Predictions of a model fitted to DFT for real and hypothetical materials

[ML-r²SCAN] Cs2WO4 (space group C2/c) (remark: without LO-TO splitting): highest optical phonon frequency at Γ = 924 cm⁻¹